None of the values below was calculated or measured; each is a machine-learned estimate of what the named method would yield. Some random noise has been added.

The ML-predicted r2SCAN+rVV10 data give the film-substrate work of separation (including relaxation, with the impurity remaining on the surface where it is more stable) for Ag(111) deposited over F at a dose of 1.2e15 cm^-2 on Co2Si-type Ni2Si(210) (remark: this method has passed no lab check, and failed one on pairs that react) as 0.81 J/m2.
Method: ML-predicted r2SCAN; property: relaxed work of separation (impurity left on the energetically preferred surface); structure: the Sb(0001)/Ta2C(01-11) (anti-CdI2 structure) boundary decorated with Zr impurities at 1.4e15 cm⁻² (remark: not checked against measurements); value: about 2.8 J/m2.
Density functional theory with ML-predicted r2SCAN+rVV10 puts the film-substrate work of separation (including relaxation, with the impurity remaining on the surface where it is more stable) for the Os(0001)/δ-MoN-type MoN(0001) interface with Cl at 11.7 atoms per nm² (remark: this method has passed no lab check, and failed one on pairs that react) at 1.94 J/m².
Estimated work of separation after relaxation for the Ag(111)/Si-ended A15-type V3Si(111) interface after the addition of H at 0.56 monolayer coverage (remark: not checked against measurements) (ML-predicted r2SCAN): 1.3 J/m².
Modelling Na(110) on SnO(001) (litharge structure) with an amount of Mn equivalent to 1.33 ML where the two meet (remark: not checked against measurements) with ML-predicted r2SCAN, one finds that the relaxed interfacial work of separation is 0.59 J/m2.
Density functional theory with ML-predicted r2SCAN+rVV10 puts the impurity-modified work of separation for the Bi(0001)/B-ended aluminium diboride-type HfB2(0001) junction incorporating 10.9 atoms/nm² of H (remark: this method has passed no lab check, and failed one on pairs that react) at 0.5 J/m².
